Estimates for ideal, clean interfaces

Cu3Au-type HfIr3(100)/cubic ZnSe(100) junction by ML-r²SCAN+rVV10 (remark: this method failed a lab check: work of separation) → separation work 2.94 J/m²
Pm-3m SrHg(110) on Pbam Pb3O4(100) by ML-r²SCAN+rVV10 (remark: this method failed a lab check: work of separation) → separation work 1.95 J/m²
trigonal Si3N4(10-10)/orthorhombic ZnAs(010) junction by ML-r²SCAN+rVV10 → separation work 2.44 J/m²
Im-3m Fe(111) on P-6m2 InSe(0001) by ML-r²SCAN+rVV10 (remark: this method failed a lab check: work of separation) → separation work 1.49 J/m²
Ni(111) coating on WSi2(101) (molybdenum disilicide type) by ML-r²SCAN+rVV10 (remark: this method has passed no lab check, and failed one on pairs that react) → ideal work of separation (W_sep) 4.46 J/m²
β-Ta2N(10-10)/cubic VH2(110) junction by ML-r²SCAN+rVV10 → separation work 3.82 J/m²
tetragonal SnO2(100)/orthorhombic SiS2(010) junction by ML-r²SCAN+rVV10 → separation work 0.22 J/m²
Pm-3m BaMoO3(110) on Pm-3m LaPd3(100) by ML-r²SCAN+rVV10 → separation work 1.51 J/m²
Fdd2 Y3Ge5(001) on P63/mmc Tc(10-10) by ML-r²SCAN+rVV10 → separation work 3.59 J/m²
hexagonal YSi2(10-10)/C15 PrPt2(111) junction by ML-r²SCAN+rVV10 → separation work 3.1 J/m²
tetragonal WSi2(001)/M'-type GdTaO4(010) junction by ML-r²SCAN+rVV10 (remark: this method failed a lab check: work of separation) → separation work 1.54 J/m²
hexagonal TiB2(10-12)/tetragonal TmOI(001) junction by ML-r²SCAN+rVV10 (remark: this method failed a lab check: work of separation) → separation work 0.8 J/m²
P4/mbm YB4(100) on Fm-3m Ac(111) by ML-r²SCAN+rVV10 → separation work 2.72 J/m²
Hf(0001) on TiB(210) (FeB structure) by ML-r²SCAN+rVV10 (remark: this method has passed no lab check, and failed one on pairs that react) → ideal work of separation (W_sep) 3.94 J/m²
P-31m Ta2N(10-10) on Fm-3m NaF(100) by ML-r²SCAN+rVV10 (remark: this method failed a lab check: work of separation) → separation work 0.67 J/m²
P63/mcm Zr5Ge3(10-10) on Fm-3m Mg2Sn(110) by ML-r²SCAN+rVV10 (remark: this method failed a lab check: work of separation) → separation work 2.28 J/m²